# Approximate values from a learned model for known or invented materials (not calculations)

- CdF2(110) (fluorite type)–Na(110) interface: ML-r²SCAN+rVV10 with HSE06 band edges electron injection barrier -0.22 eV
- Al2O3(0001) (corundum structure)–Li(110) interface: ML-r²SCAN+rVV10 with HSE06 band edges electron injection barrier 2.67 eV
- CaO(110) (rock salt type)–Au(001) interface: ML-r²SCAN+rVV10 with HSE06 band edges electron injection barrier 2.82 eV
- SrO-terminated SrTiO3(001) (cubic perovskite type)–Ta(110) interface: ML-r²SCAN+rVV10 with HSE06 band edges electron injection barrier -0.10 eV
- ScN(001) (rock salt type)–Au(111) interface: ML-r²SCAN+rVV10 with HSE06 band edges electron injection barrier 0.18 eV
- GaPO4(01−12) (berlinite type)–NiAl(110) interface: ML-r²SCAN+rVV10 with HSE06 band edges electron injection barrier 2.31 eV
- TiO2(110) (rutile structure)–NiAl(110) interface: ML-r²SCAN+rVV10 with HSE06 band edges electron injection barrier 0.35 eV
- Ni(111) on CaMoO4(112) (scheelite structure): ML-r²SCAN+rVV10 with HSE06 band edges electron injection barrier 0.77 eV
- ScN(001) (rock salt type)–Ca(111) interface: ML-r²SCAN+rVV10 with HSE06 band edges electron injection barrier -0.52 eV
- SrO(110) (rock salt type)–Zr(0001) interface: ML-r²SCAN+rVV10 with HSE06 band edges electron injection barrier 0.62 eV
- Mg-terminated KMgF3(001) (cubic perovskite type)–Ta(110) interface: ML-r²SCAN+rVV10 with HSE06 band edges electron injection barrier 3.54 eV
- SnO2(100) (rutile type)–Ag(001) interface: ML-r²SCAN+rVV10 with HSE06 band edges electron injection barrier -0.58 eV
- CuAu(101) on CaMoO4(001) (scheelite structure): ML-r²SCAN+rVV10 with HSE06 band edges electron injection barrier 0.79 eV
- SnO2(110) (rutile type)–TiN(001) interface: ML-r²SCAN+rVV10 with HSE06 band edges electron injection barrier -0.60 eV
- ZnWO4(010) (wolframite type)–In(101) interface: ML-r²SCAN+rVV10 with HSE06 band edges electron injection barrier 0.43 eV
- SrF2(110) (fluorite type)–Rh(001) interface: ML-r²SCAN+rVV10 with HSE06 band edges electron injection barrier 4.15 eV